Estimates for ideal, clean interfaces

We ran ML-predicted r2SCAN+rVV10 on cubic TiC (100) covered by tetragonal MnGa (001) and found that its ideal work of separation is 3.14 J m⁻².
When trigonal Te (10-10) covered by monoclinic Bi2O3 (010) is calculated with ML-predicted r2SCAN+rVV10, the ideal work of separation is 0.24 J m⁻².
When Re (0001) in contact with rutile-type GeO2 (100) is calculated with ML-predicted r2SCAN+rVV10 (remark: this method failed a lab check: a work of adhesion's change between two substrates), the ideal work of separation is 1.71 J m⁻².
We ran ML-predicted r2SCAN+rVV10 on palmierite-type Ba3V2O8 (0001) covered by cubic RbBr (100) and found that its ideal work of separation is 0.42 J m⁻².
We ran ML-predicted r2SCAN+rVV10 on P63mc ZnO(11-20) on Fm-3m TmN(100) and found that its ideal work of separation is 1.42 J m⁻².
We ran ML-predicted r2SCAN+rVV10 on kagome CoSn (20-21) covered by trigonal SiTe2 (01-11) and found that its ideal work of separation is 1.43 J m⁻².
We ran ML-predicted r2SCAN+rVV10 on La (001) in contact with RuB2 (110) (remark: this method has passed no lab check, and failed one on pairs that react) and found that its ideal work of separation is 2.83 J m⁻².
When tetragonal PaAs2 (001) covered by cubic AuZn (100) is calculated with ML-predicted r2SCAN+rVV10, the ideal work of separation is 1.59 J m⁻².
We ran ML-predicted r2SCAN+rVV10 on hexagonal SrAgP (0001) covered by wurtz-stannite Cu2CdSiSe4 (010) and found that its ideal work of separation is 0.73 J m⁻².
When cubic NaBr (100) covered by orthorhombic BaGeO3 (001) is calculated with ML-predicted r2SCAN+rVV10, the ideal work of separation is 0.36 J m⁻².
We ran ML-predicted r2SCAN+rVV10 on HfO2 (001) (Pbca) covered by orthorhombic ScGe (001) (remark: this method failed a lab check: work of separation) and found that its ideal work of separation is 1.91 J m⁻².
When Pnma NiSi(111) on Fm-3m Cs2ZrCl6(110) is calculated with ML-predicted r2SCAN+rVV10 (remark: this method failed a lab check: work of separation), the ideal work of separation is 0.41 J m⁻².
We ran ML-predicted r2SCAN+rVV10 on Ir(111) on SiC(110) (zinc blende structure) (remark: this method failed its lab check) and found that its ideal work of separation is 4.14 J m⁻².
When hexagonal GaN (10-10) covered by cubic HfO2 (111) is calculated with ML-predicted r2SCAN+rVV10, the ideal work of separation is 1.75 J m⁻².
When tetragonal Ti5Te4 (100) covered by A15 Nb3Au (110) is calculated with ML-predicted r2SCAN+rVV10, the ideal work of separation is 2.08 J m⁻².
We ran ML-predicted r2SCAN+rVV10 on wurtz-stannite Cu2ZnSiS4 (110) covered by γ-Li3PO4 (100) and found that its ideal work of separation is 0.39 J m⁻².